Formula  Method  Remark  Schottky barrier height for electrons [eV]
monolayer Bi2Te3 on Cd(10-10)  ML-r2SCAN+rVV10 with HSE06 band edges  this method failed a lab check  -0.7
monolayer antimonene on TiSe2  ML-r2SCAN+rVV10 with HSE06 band edges  this method failed a lab check  1.6
monolayer WSSe (Se side down) contacted by Td-WTe2  ML-r2SCAN+rVV10 with HSE06 band edges  this method failed a lab check  1.3
monolayer BiOBr contacted by Ni(100)  ML-r2SCAN+rVV10 with HSE06 band edges  this method failed a lab check  -0.5
monolayer MoTe2 contacted by Nb2CS2  ML-r2SCAN+rVV10 with HSE06 band edges  this method failed a lab check  1.4
monolayer WSSe (S side down) contacted by NiAl(110)  ML-r2SCAN+rVV10 with HSE06 band edges  this method failed a lab check  0.6
monolayer TiS3 contacted by CuZn(110)  ML-r2SCAN+rVV10 with HSE06 band edges  this method failed a lab check  0.2
monolayer SnO contacted by NbN(100)  ML-r2SCAN+rVV10 with HSE06 band edges  this method failed a lab check  1.4
monolayer MoSi2N4 contacted by Cu(111)  ML-r2SCAN+rVV10 with HSE06 band edges  this method failed a lab check  0.6
monolayer InSe contacted by Ti2CCl2  ML-r2SCAN+rVV10 with HSE06 band edges  this method failed a lab check  0.7
monolayer GaS contacted by Pd(110)  ML-r2SCAN+rVV10 with HSE06 band edges  this method failed a lab check  1.1
monolayer ZrSe2 contacted by Ir(111)  ML-r2SCAN+rVV10 with HSE06 band edges  this method failed a lab check  0.5
monolayer SnSe2 on Ti(0001)  ML-r2SCAN+rVV10 with HSE06 band edges  this method failed a lab check  0.7
monolayer ZrS3 contacted by Cu(111)  ML-r2SCAN+rVV10 with HSE06 band edges  this method failed a lab check  0.2
monolayer MoSi2N4 on VS2  ML-r2SCAN+rVV10 with HSE06 band edges  this method failed a lab check  1.9
monolayer PtSe2 contacted by PtTe  ML-r2SCAN+rVV10 with HSE06 band edges  this method failed a lab check  0.8
monolayer GeS contacted by ZrSiS  ML-r2SCAN+rVV10 with HSE06 band edges  this method failed a lab check  1.6
monolayer ZrSe2 contacted by RuO2(110)  ML-r2SCAN+rVV10 with HSE06 band edges  this method failed a lab check  0.6
monolayer WSSe (Se side down) on Cu(111)  ML-r2SCAN+rVV10 with HSE06 band edges  this method failed a lab check  0.8
monolayer Bi2Se3 on Cu(111)  ML-r2SCAN+rVV10 with HSE06 band edges  this method failed a lab check  -0.9
monolayer ZrS2 contacted by CoSi2(110)  ML-r2SCAN+rVV10 with HSE06 band edges  this method failed a lab check  0.4
monolayer GeS on NiTe2  ML-r2SCAN+rVV10 with HSE06 band edges  this method failed a lab check  1.4
monolayer GaTe contacted by HfSiS  ML-r2SCAN+rVV10 with HSE06 band edges  this method failed a lab check  1.1
monolayer PtTe2 contacted by Zr(10-10)  ML-r2SCAN+rVV10 with HSE06 band edges  this method failed a lab check  1.3